Calculated results with some random noise added

## low quartz (silica), aluminum–tin complex (AlSi–SnSi)
approximate HSE06 hybrid DFT results
remark: some electrons of Al_Si–Sn_Si(-2) may be the host's own
charge-state transition level (2-/-) referenced to the VBM: 7.59 eV

## 4H-silicon carbide, nitrogen–vacancy complex (NC–VC)
approximate HSE06 hybrid DFT results
binding energy for N$_{\mathrm{C}}$ (q = +1) + Va$_{\mathrm{C}}$ (q = -2) ⇌ (N$_{\mathrm{C}}$–Va$_{\mathrm{C}}$) (q = -1) (positive if bound): 1.91 eV

## hexagonal lanthanum oxide, aluminum–oxygen complex (Al$_{\mathrm{La}}$–O$_{\mathrm{i}}$)
approximate HSE06 hybrid DFT results
binding energy for neutral pair from neutral constituents (positive if bound): 0.07 eV

## m-zirconia, gallium–vacancy complex (GaZr–VO)
approximate HSE06 hybrid DFT results
charge-state transition level (2-/-) referenced to the VBM: 5.25 eV